Estimated by a model fitted to DFT

Crystal	Symmetry	Case	Method	Migration barrier [eV]
GaP	F-43m	Co migration by the interstitial mechanism, zinc-blende, charge +1	estimated r2SCAN	0.67